1. Li$_{15}$TlTa$_{16}$O$_{48}$ (#2), Al at the Tl position ($\mathrm{Al_{Tl}}$): ML-r2SCAN with HSE06 band edges (remark: further charges may be stable) transition level above valence band (0/-1) 3.73 eV
2. AgInMo2O8 (P2/c), neutral In vacancy, In-rich: ML-DFT-r2SCAN defect formation energy 6.39 eV
3. MnCu$_3$Sn$_2$As$_4$ (#72): ML-DFT-r2SCAN predicted band gap 0.00 eV
4. rhombohedral Al$_2$O$_3$(01$\bar{1}$2) grown on hexagonal MoSe$_2$(0001): ML-r2SCAN+rVV10 (remark: this method failed a lab check) work of separation 0.44 J/m²